interface of GaAs₀.₂₅Sb₀.₇₅ with Hg₀.₀₆₂₅Cd₀.₉₃₇₅Se, (001) orientation, at the in-plane lattice constant of InP / ML-HSE06 + SOC / predicted Eg(GaAs₀.₂₅Sb₀.₇₅): 0.65 eV
interface of GaAs₀.₀₆₂₅Sb₀.₉₃₇₅ with In₀.₆₈₇₅Al₀.₃₁₂₅As, (001) orientation, at the in-plane lattice constant of ZnTe / ML-HSE06 + SOC / predicted Eg(GaAs₀.₀₆₂₅Sb₀.₉₃₇₅): 0.542 eV
interface of Al₀.₅₆₂₅Ga₀.₄₃₇₅Sb with indium arsenide, (001) orientation, at the in-plane lattice constant of GaAs / ML-HSE06 + SOC / predicted Eg(Al₀.₅₆₂₅Ga₀.₄₃₇₅Sb): 0.59 eV
interface of MgS₀.₇₅Te₀.₂₅ with Cd₀.₀₆₂₅Mg₀.₉₃₇₅S₀.₈₁₂₅Se₀.₁₈₇₅, (001) orientation, at the in-plane lattice constant of ZnTe / ML-HSE06 + SOC / predicted Eg(MgS₀.₇₅Te₀.₂₅): 2.94 eV
interface of In₀.₁₈₇₅Al₀.₈₁₂₅As₀.₆₈₇₅P₀.₃₁₂₅ with In₀.₅₆₂₅Al₀.₄₃₇₅P, (001) orientation, at the in-plane lattice constant of GaAs / ML-HSE06 + SOC / predicted Eg(In₀.₁₈₇₅Al₀.₈₁₂₅As₀.₆₈₇₅P₀.₃₁₂₅): 1.96 eV
interface of GaAs₀.₆₈₇₅P₀.₃₁₂₅ with Al₀.₆₂₅Ga₀.₃₇₅As, (110) orientation, at the in-plane lattice constant of GaAs / ML-HSE06 + SOC / predicted Eg(GaAs₀.₆₈₇₅P₀.₃₁₂₅): 1.50 eV
interface of Hg₀.₅₆₂₅Zn₀.₄₃₇₅S with In₀.₄₃₇₅Ga₀.₅₆₂₅As, (001) orientation, at the in-plane lattice constant of Al₀.₃₁₂₅Ga₀.₆₈₇₅As₀.₇₅Sb₀.₂₅ / ML-HSE06 + SOC / predicted Eg(Hg₀.₅₆₂₅Zn₀.₄₃₇₅S): 1.31 eV
Hg0.375Zn0.3125Mg0.3125S0.4375Se0.3125Te0.25/AlAs on GaAs0.8125P0.1875(001) / ML-HSE06 + SOC / predicted Eg(Hg₀.₃₇₅Zn₀.₃₁₂₅Mg₀.₃₁₂₅S₀.₄₃₇₅Se₀.₃₁₂₅Te₀.₂₅): 1.25 eV
In0.5Ga0.5P/In0.0625Al0.1875Ga0.75As on GaAs(001) / ML-HSE06 + SOC / predicted Eg(In₀.₅Ga₀.₅P): 1.95 eV
interface of AlAs₀.₈₁₂₅P₀.₁₈₇₅ with In₀.₅Ga₀.₅As, (001) orientation, at the in-plane lattice constant of GaAs / ML-HSE06 + SOC / predicted Eg(AlAs₀.₈₁₂₅P₀.₁₈₇₅): 1.95 eV
interface of AlAs₀.₁₂₅P₀.₇₅Sb₀.₁₂₅ with silicon, (001) orientation, at the in-plane lattice constant of InP / ML-HSE06 + SOC / predicted Eg(AlAs₀.₁₂₅P₀.₇₅Sb₀.₁₂₅): 1.26 eV
interface of GaP₀.₅Sb₀.₅ with aluminum phosphide, (001) orientation, at the in-plane lattice constant of AlAs₀.₂₅Sb₀.₇₅ / ML-HSE06 + SOC / predicted Eg(GaP₀.₅Sb₀.₅): 0.65 eV